RbO (011)/YPtSb (110) interface by ML-r²SCAN+rVV10 with HSE06 band edges -> conduction offset (film less substrate) 1.25 eV
P63mc MgTe(11-20) on Fd-3m C(110) by ML-r²SCAN+rVV10 with HSE06 band edges -> conduction offset (film less substrate) -2.19 eV